Predictions of a model fitted to DFT for real and hypothetical materials.

With ML-DFT-r2SCAN, we obtain for La2YCo3Ge4 (space group P321) an E_form of -0.6 eV atom⁻¹.
With ML-DFT-HSE06, we obtain for Si24.3Al10.8Ti3.5O41.2N20.3 glass (remark: a learned potential made the glass) an estimated bandgap energy with band tails included of 3.3 eV.
Calculations on the S impurity in Ni at T = 400 K with ML-DFT-r2SCAN yield a Gibbs free energy of grain boundary segregation of -1.3 eV.
With ML-DFT-r2SCAN, we obtain for Ca2Mn (space group Pnma) a plasma frequency ω_p of 1.9 eV.